Source of all values: a machine-learned model estimating the named method's output, not calculations or measurements. Some random noise has been added.

With the surrogate DFT (r2SCAN) functional, the minimum segregation energy (interface minus semiconductor interior, at the most favourable site) for the Zn_Si substitutional defect at the junction of Hf₅Ge₃ and Si(110) (remark: an idealized interface) works out to -2.43 eV.
Modelling a nitrogen–niobium defect pair (N_i–Nb_Ge) in zinc blende SiGe (ordered alloy phase) with surrogate hybrid DFT (HSE06), one finds that the binding energy (positive if they attract) (between neutral defects) is 2.76 eV.
The surrogate hybrid DFT (HSE06) functional places the E_bind (neutral pair from neutral constituents, positive if bound) for a Zn monovacancy paired with Ag replacing Zn in ZnO at about -0.1 eV.
Density functional theory with surrogate hybrid DFT (HSE06) puts the association energy for neutral pair from neutral constituents (energy cost of separating the pair) for Ga-site Fe complexed with a F interstitial in zinc-blende GaAs at 1.0 eV.
The value we adopt for the surrogate hybrid DFT (HSE06) neutral binding energy (referenced to the two isolated neutral defects, positive if pairing is favoured) of Sn at a site normally held by W immediately neighbouring an added F atom on top of the layer in monolayer WS₂ is 1.07 eV.
Evaluating the vacancy-dopant cluster binding energy (amount by which the neutral cluster lies below all its isolated neutral parts) for a vacancy whose nearest neighbours include two S and one N in diamond cubic Si (Fd-3m) with surrogate hybrid DFT (HSE06) gives 7.27 eV.
For the segregation energy (minimum dopant energy over interface sites minus its energy within the semiconductor) of the PtSn₄ (relaxed from COD 1522862)/SiGe(110) heterointerface hosting Ga on a host lattice site (remark: an idealized interface), surrogate DFT (r2SCAN) yields about -0.4 eV.
With the surrogate hybrid DFT (HSE06) functional, the binding energy of the complex (neutral pair from neutral constituents, energy cost of separating the pair) for Se on Si's site next to interstitial W in diamond cubic Si (Fd-3m) works out to 0.5 eV.
For RuAl(110) on YAlO₃(100) (orthorhombic perovskite structure) with 1.1e15 F atoms per square centimetre where the two meet (remark: not checked against measurements), the surrogate DFT (r2SCAN) relaxed separation work (lower of the values for leaving the impurity on the film or on the substrate) is 1.0 J m⁻².
Surrogate DFT (r2SCAN) best-site segregation energy (interface minus semiconductor interior) for C at an interstitial site at the junction of Re and Si(110) (remark: an idealized interface): -1.92 eV.
